Machine-learning estimates, not calculations

{"compound": "wurtzite ZnO", "system": "H_i interstitial next to an O interstitial", "method": "ML-HSE06", "energy lowering upon pairing, H_i(+1) + O_i(0) → H_i–O_i(+1) [eV]": 0.31}
{"compound": "3C-SiC", "space_group": "F-43m", "system": "Ti occupying one C site directly beside one C atom in place of a host Si atom", "method": "ML-estimated HSE06", "stabilization energy of the pair in C_Si(0) + Ti_C(+2) → C_Si–Ti_C(+2) [eV]": 2.18}
{"compound": "zinc-blende GaAs", "space_group": "F-43m", "system": "nearest-neighbor pair of interstitial C and substitutional Se on the As sublattice", "method": "estimated HSE06", "remark": "shallow levels aren't counted", "transition level below conduction band (0/-1) [eV]": 0.12}
{"compound": "α-Al2O3", "system": "vacant Al site and As at a site normally held by Al side by side", "method": "ML-predicted HSE06", "binding energy with the Fermi level at the conduction band's bottom [eV]": -1.51}
{"compound": "rock-salt MgO", "system": "Sn in place of one Mg atom next to a Be atom at an interstitial site", "method": "surrogate HSE06", "Fermi-level-dependent binding energy at the valence band's top [eV]": -1.7}
{"compound": "alpha-quartz SiO2", "system": "nearest-neighbour pair of the Zn-on-Si substitution and one P atom in place of a host Si atom", "method": "surrogate HSE06", "binding energy of the 0 complex [eV]": 1.63}
{"compound": "diamond cubic Si", "space_group": "Fd-3m", "system": "interstitial Na atom paired with the N_i defect at nearest-neighbour distance", "method": "estimated HSE06", "energy gain upon N_i(-1) + Na_i(+1) → N_i–Na_i(0) [eV]": 1.2}
{"compound": "fluorite-type NiSi2", "system": "Al(Si) diffusing via V(Si)", "method": "ML-estimated r2SCAN", "energy barrier for diffusion (excluding formation) [eV]": 1.68}
{"compound": "zinc-blende GaP", "space_group": "F-43m", "system": "nearest-neighbor pair of Y replacing a Ga atom and S replacing a P atom", "method": "ML-HSE06", "binding energy when E_F lies at the conduction band's bottom [eV]": 0.24}
{"compound": "polar orthorhombic HfO2", "space_group": "Pca21", "system": "bromine substituting for oxygen beside substitutional barium on the hafnium sublattice", "method": "surrogate HSE06", "binding energy (positive if they attract) (Ba_Hf(-2) + Br_O(-1) → Ba_Hf–Br_O(-3)) [eV]": 0.64}
{"compound": "zinc-blende InP", "space_group": "F-43m", "system": "1NN complex of F occupying one P site with one S atom in place of a host P atom", "method": "surrogate HSE06", "remark": "shallow levels aren't counted", "transition level for +3/+1 relative to the VBM [eV]": 0.53}
{"compound": "HfZrO4", "space_group": "Pc", "system": "Ta at a Hf site beside Cu substituting for Hf, an ordered alloy", "method": "ML-predicted HSE06", "energy lowering upon pairing, Cu_Hf(-3) + Ta_Hf(+1) → Cu_Hf–Ta_Hf(-2) [eV]": 0.72}
{"compound": "beta-Ga2O3", "system": "In on Ga's site next to Li on Ga's site", "method": "ML-predicted HSE06", "complex binding energy for total charge -1 [eV]": 0.06}
{"compound": "Cu2O", "space_group": "Pn-3m", "system": "P_O-Re_Cu complex", "method": "surrogate HSE06", "pair binding energy for a Fermi level at the conduction band's bottom [eV]": 0.63}
{"compound": "bixbyite In2O3", "space_group": "Ia-3", "system": "single Mo atom replacing In directly beside S occupying one O site", "method": "surrogate HSE06", "remark": "shallow levels aren't counted", "+7/+5 charge-state transition energy above the VBM [eV]": 0.02}
{"compound": "SiGe, ordered as zinc blende (the real alloy is random)", "system": "substitutional N on the Ge site next to substitutional Se on the Si site", "method": "estimated HSE06", "binding energy of the complex formed via N_Ge(-1) + Se_Si(0) → N_Ge–Se_Si(-1) [eV]": 1.48}